A fitted model's guesses for real and hypothetical materials.

ML-HSE06+SOC run on In0.875Ga0.125As–Al0.8125Ga0.1875As heterointerface, (001) orientation, at the in-plane lattice constant of GaSb (remark: this method failed a lab check) finished: conduction band offset of Al0.8125Ga0.1875As with respect to In0.875Ga0.125As = 0.82 eV
ML-HSE06+SOC run on Al0.375Ga0.625P0.0625Sb0.9375–Al0.8125Ga0.1875Sb heterointerface, (001) orientation, at the in-plane lattice constant of AlSb (remark: this method failed a lab check) finished: conduction band offset of Al0.8125Ga0.1875Sb with respect to Al0.375Ga0.625P0.0625Sb0.9375 = 0.28 eV
ML-HSE06+SOC run on In0.75Al0.25As–Al0.125Ga0.875As heterointerface, (001) orientation, at the in-plane lattice constant of GaP (remark: this method failed a lab check) finished: conduction band offset of Al0.125Ga0.875As with respect to In0.75Al0.25As = 0.56 eV
ML-HSE06+SOC run on AlP0.25Sb0.75/Zn0.5Cd0.5Se0.6875Te0.3125 on InP(001) (remark: this method failed a lab check) finished: conduction band offset of Zn0.5Cd0.5Se0.6875Te0.3125 with respect to AlP0.25Sb0.75 = -0.58 eV